Estimates for ideal, clean interfaces

ML-predicted r2SCAN+rVV10 predicts that the γ′-Cu3Al (001)/rock-salt LiF (100) interface (remark: this method failed a lab check: work of separation) has an interface separation energy of 0.42 J/m2. ML-predicted r2SCAN+rVV10 predicts that the cubic CsPbF3 (110)/β-YSF (0001) interface has an interface separation energy of 0.83 J/m2. ML-predicted r2SCAN+rVV10 gives the perovskite KMgH3 (100)/cubic GaP (110) interface an interface separation energy of 0.7 J/m2. ML-predicted r2SCAN+rVV10 predicts that Cmcm ZrSi(001) on Fm-3m Rh(100) has an interface separation energy of 4.9 J/m2. ML-predicted r2SCAN+rVV10 gives Pm-3n Nb3Ge(100) on Pm-3m YbHg(100) an interface separation energy of 2.79 J/m2. ML-predicted r2SCAN+rVV10 gives the tetragonal Zr3Ge (100)/α-Th (100) interface an interface separation energy of 2.57 J/m2. ML-predicted r2SCAN+rVV10 predicts that the perovskite LaRhO3 (100)/cubic BaO (100) interface has an interface separation energy of 0.82 J/m2. ML-predicted r2SCAN+rVV10 predicts that the rhombohedral CdCl2 (0001)/rhombohedral RbTmO2 (0001) interface has an interface separation energy of 0.22 J/m2. ML-predicted r2SCAN+rVV10 predicts that P4/mbm Ta3B2(111) on P63/mmc Zr(0001) has an interface separation energy of 4.51 J/m2. ML-predicted r2SCAN+rVV10 gives the hexagonal LiPd (0001)/bcc Nb (111) interface an interface separation energy of 3.63 J/m2. ML-predicted r2SCAN+rVV10 gives the tetragonal Zr3Te (100)/cubic Ca (110) interface an interface separation energy of 1.64 J/m2. ML-predicted r2SCAN+rVV10 predicts that the cubic LaRh2 (100)/α-W (110) interface has an interface separation energy of 4.3 J/m2.